Machine-learning estimates, not calculations

formula & functional & remark & work of separation [J/m²] \\
\hline
I4/mmm WSi$_2$ (001)/P6$_3$/mmc Os (0001) stack & ML-r2SCAN+rVV10 & - & 4.75 \\
P4/mmm NbRu (110)/P4$_2$/mnm ZnF$_2$ (100) stack & ML-r2SCAN+rVV10 & this method failed a lab check: work of separation & 1.88 \\
Pnma NiSi (001)/Fm$\bar{3}$m LaS (100) stack & ML-r2SCAN+rVV10 & - & 1.77 \\
Pnnm Ti$_2$Se (100)/P6$_3$/mmc Cd (0001) stack & ML-r2SCAN+rVV10 & - & 1.85 \\
Al (001) on top of MgO (110) & ML-r2SCAN+rVV10 & this method failed a lab check: a work of adhesion's change between two substrates & 1.68 \\
Cmcm CrB(010) on Pnma ZrPtGe(001) & ML-r2SCAN+rVV10 & - & 4.35 \\
Pm$\bar{3}$m TmTl (110)/I4$_1$/a BaWO$_4$ (101) stack & ML-r2SCAN+rVV10 & this method failed a lab check: work of separation & 0.97 \\
P6$_3$/mmc TaS$_2$ (0001)/Pm$\bar{3}$m BaMoO$_3$ (100) stack & ML-r2SCAN+rVV10 & - & 1.71 \\